Estimated by a model fitted to DFT

Compound	Space group	System	Method	Remark	Result
Hf0.5Zr0.5O2 in hafnia's polar orthorhombic form, with Hf and Zr in alternate (001) planes	-	single Li interstitial directly beside a single La atom replacing Hf	ML-HSE06	shallow levels aren't counted	+1/0 level relative to the VBM 0.62 eV
wurtzite ZnO	-	Na on Zn's site next to interstitial Ni	ML-predicted HSE06	-	binding energy of the complex formed via Na_Zn(-1) + Ni_i(+1) → Na_Zn–Ni_i(0) 0.88 eV
alpha-quartz SiO2	-	B substituting for Si paired with As substituting for Si at nearest-neighbour distance	estimated HSE06	shallow levels aren't counted	location of ε(+1/0) above the valence band edge 0.73 eV
SiC	-	vacancy-mediated Mo_C (V_C partner) with charge -2, 3C	surrogate r2SCAN	-	rate-limiting migration barrier 4.75 eV
TiO2	P42/mnm	vacancy-mediated tellurium diffusion, rutile, on O's site, paired with a vacancy of O, charge +2	estimated r2SCAN	-	hopping barrier for long-range diffusion 2.15 eV
β-Ga2O3	-	N on O's site next to interstitial O	ML-predicted HSE06	-	pair binding energy for a Fermi level at mid-gap 0.78 eV
monoclinic ZrO2	-	Ag on Zr's site next to interstitial Li	ML-HSE06	shallow levels aren't counted	energy of the 0/-1 transition below the conduction band bottom 3.74 eV
diamond-cubic Ge	-	S-on-Ge substitution directly beside Mo at a site normally held by Ge	surrogate HSE06	shallow levels aren't counted	ε(+2/+1) above the valence band maximum 0.38 eV
monoclinic HfO2	-	F_O-P_Hf complex	estimated HSE06	-	binding energy (positive if they attract) (F_O(-1) + P_Hf(-3) → F_O–P_Hf(-4)) 1.66 eV
hafnon (HfSiO4)	-	Mg on Si's site next to Si on Hf's site	surrogate HSE06	-	binding energy (attraction positive) for Mg_Si(+1) + Si_Hf(0) → Mg_Si–Si_Hf(+1) 1.75 eV
molybdenite (MoS2)	P63/mmc	Be on Mo's site next to Y on Mo's site	ML-predicted HSE06	-	binding energy (positive if they attract) (Fermi level at the valence band's top) 1.39 eV
ZB InP	-	Cd in place of one In atom next to an extra, interstitial Cl atom	ML-predicted HSE06	-	binding energy (positive if they attract) (Fermi level at the conduction band's bottom) -0.16 eV
alpha-Al2O3	R-3c	substitutional Li on the Al sublattice next to an extra, interstitial Cl atom	surrogate HSE06	-	binding energy (positive if they attract) (Li_Al(-2) + Cl_i(+1) → Li_Al–Cl_i(-1)) 1.88 eV
c-BN	-	Mg occupying one B site as a nearest neighbour of Ta substituting for B	estimated HSE06	shallow levels aren't counted	0/-1 level, VBM-referenced 4.74 eV
wurtzite BeO	-	nearest-neighbor pair of indium replacing a beryllium atom and boron in place of one beryllium atom	ML-estimated HSE06	-	pair binding energy (B_Be(+1) + In_Be(-1) → B_Be–In_Be(0)) 1.81 eV
rutile SnO2	P42/mnm	Mg on Sn's site next to interstitial C	ML-predicted HSE06	shallow levels aren't counted	+2/0 thermodynamic level (from VBM) 2.72 eV
CaF2	Fm-3m	Mg-on-Ca substitution paired with one Na atom in place of a host Ca atom at nearest-neighbour distance	estimated HSE06	-	energy released by the reaction Mg_Ca(+1) + Na_Ca(0) → Mg_Ca–Na_Ca(+1) 0.5 eV
bixbyite In2O3	Ia-3	V_O defect adjacent to the K_i defect	ML-HSE06	-	binding energy (positive if they attract) (v_O(+1) + K_i(+1) → v_O–K_i(+2)) -0.31 eV
diamond (C)	-	complex of Ru substituting for C and an extra, interstitial Co atom	ML-HSE06	-	charge-conserving binding energy for Ru_C(+2) + Co_i(+1) → Ru_C–Co_i(+3) -1.53 eV
cubic Y2O3	Ia-3	substitutional F on the O site paired with interstitial Cu at nearest-neighbour distance	ML-predicted HSE06	shallow levels aren't counted	position of the +3/+2 level above the VBM 1.74 eV
wurtzite GaN	P63mc	1NN complex of the Y-on-Ga substitution with Y substituting for Ga	ML-HSE06	-	energy lowering upon pairing, Y_Ga(0) + Y_Ga(0) → Y_Ga–Y_Ga(0) -0.11 eV
diamond cubic Si	Fd-3m	complex of an interstitial Mn atom and a single Na interstitial at nearest-neighbour separation	estimated HSE06	shallow levels aren't counted	transition level above valence band (+2/+1) 0.65 eV
hexagonal La2O3	P-3m1	arsenic on the oxygen site paired with an yttrium atom occupying a lanthanum site	ML-HSE06	-	energy gain upon As_O(-1) + Y_La(0) → As_O–Y_La(-1) 0.36 eV
InGaZnO4	P2/m	nearest-neighbor pair of an As atom occupying an In site and Al on the Zn site, an ordered alloy	ML-HSE06	-	charge-conserving binding energy for Al_Zn(+1) + As_In(+2) → Al_Zn–As_In(+3) -0.51 eV
bixbyite Sc2O3	-	Ca(i)^+2	estimated HSE06	-	kinetic barrier to long-range diffusion 1.82 eV
zinc-blende GaP	F-43m	As_Ga-Mg_Ga pair	estimated HSE06	-	Fermi-level-dependent binding energy at the valence band's top 0.73 eV
In0.5Ga0.5As, with In and Ga in alternate (001) planes (the real alloy is mostly random)	-	W-on-Ga substitution as a nearest neighbour of one S atom in place of a host As atom	ML-predicted HSE06	-	binding energy of the complex formed via S_As(+1) + W_Ga(+1) + 2 e⁻ → S_As–W_Ga(0) 0.07 eV
cubic GaAs	-	N_As-Na_Ga complex	surrogate HSE06	shallow levels aren't counted	(0/-1) level measured from the valence band maximum 0.1 eV
SiGe, ordered as zinc blende (the real alloy is random)	-	Zn on the Si sublattice with substitutional Lu on the Ge site as its nearest neighbour	ML-estimated HSE06	-	neutral complex dissociation energy 1.22 eV
rock-salt MgO	-	La substituting Mg and migrating via a Mg vacancy [-1]	surrogate r2SCAN	-	migration barrier 3.05 eV
rutile GeO2	P42/mnm	Al on Ge's site next to Sc on Ge's site	estimated HSE06	-	binding energy, neutral complex from neutral partners 0.75 eV